formula  space group  case  method  remark  result
Mg6Ga25Ag6B3  R3m  -  ML-r2SCAN  without LO-TO splitting  highest zone-center phonon 486 cm⁻¹
monoclinic Sr3Zn9Co2O14  P2_1, no. 4  -  ML-PBEsol+U  without LO-TO splitting  highest zone-center phonon 621 cm⁻¹
CuAl in contact with Al2O3  -  -  ML-r2SCAN  a learned potential made the glass; this method failed a lab check  effective work function 3.85 eV
monoclinic AcInBiSb  P2_1/m, no. 11  (11-2) facet  ML-r2SCAN  -  surface energy 0.56 J/m²
amorphous Si42Te58  -  -  ML-r2SCAN+rVV10  a learned potential made the glass  density 4.20 g/cm³
orthorhombic Ca3Sc4MoS8O4  Cmce, no. 64  -  ML-r2SCAN, quasi-harmonic to first order  -  mean linear thermal expansion at 300 K by r2SCAN 12.2 10⁻⁶/K
Ca0.5Pb0.5HfO3/KTaO3 on BaGeO3(001)  -  -  an ML model of a dielectric-dependent hybrid + spin-orbit coupling  this method failed a lab check  hole barrier from the first layer into the second 1.27 eV
In0.125Ga0.875As–Hg0.3125Zn0.25Cd0.4375S heterointerface on InP(001)  -  -  ML-HSE06 + spin-orbit coupling  this method failed a lab check  hole barrier from the first layer into the second 1.09 eV
In0.125Al0.875N/Cd0.125Zn0.875O on ZnO(0001)  -  -  ML-HSE06 + spin-orbit coupling  this method failed a lab check  electron barrier from the first layer into the second -1.29 eV
AuSn4(001) on a La2O2Se(0001) substrate  -  -  ML-r2SCAN+rVV10 with HSE06 band edges  this method failed a lab check  electron barrier 1.55 eV
Se in Co at 850 K  -  -  ML-r2SCAN  -  free energy of segregation to grain boundaries -0.76 eV
glassy Ta0.26Zn0.08Si0.12Se0.54  -  -  ML-r2SCAN+rVV10  a learned potential made the glass  formation energy -0.66 eV/atom
CsBiTe2  R-3m  (0001) surface  ML-r2SCAN+rVV10  -  ionization energy 2.34 eV
bilayer AlSe  -  -  ML-r2SCAN+rVV10  this method failed a lab check  work of separation 0.224 J/m²
orthorhombic RbLaHgTe3  Cmcm, no. 63  vacant lanthanum site, in the growth that favours it most  ML-r2SCAN+rVV10 with HSE06 band edges  further charges may be stable  formation energy with Fermi level in mid gap 1.51 eV
InYTeS  P3m1  -  ML-r2SCAN+rVV10  -  hole mass 0.34 m_e
hexagonal Sc3InSe6  P6_3mc, no. 186  at 300 K  ML-r2SCAN+rVV10  -  isotopically pure lattice thermal conductivity 2.47 W/(m K)
ScPd/O-terminated diamond(111)  -  -  ML-r2SCAN with HSE06 band edges  this method failed a lab check  electron barrier 4.02 eV
rhombohedral Rh2Cu  R3m, no. 160  -  ML-r2SCAN  -  plasma frequency 6.79 eV
cubic magnesium nitride  -  (111) facet  ML-RPBE  -  adsorption energy of CO by RPBE -1.14 eV
hexagonal Ca3SnO  P6_3/mmc, no. 194  neutral vacant oxygen site, O-rich  ML-r2SCAN+rVV10  -  formation energy 7.13 eV
Mo3Rh in contact with Al2O3  -  -  ML-r2SCAN  a learned potential made the glass  unrelaxed work of separation 2.18 J/m²
Ca(H2PO2)2  C2/c  -  ML-HSE06 with spin-orbit coupling where it matters, over all directions  -  electron effective mass 1.65 electron masses
triclinic Cu9O2F14  P1, no. 1  -  ML-r2SCAN+rVV10  -  electron effective mass 11.0 electron masses